Output of a DFT surrogate for possibly hypothetical materials:

Within ML-r²SCAN+rVV10, the (10-1) facet of Sr$_{2}$InGa$_{2}$ [C2/m, No. 12] is found to have a work function of 2.9 eV.
Within ML-RPBE, the (110) facet of MgPt$_{4}$In [F-43m, No. 216] is found to have an adsorption energy of C by RPBE of 2.7 eV.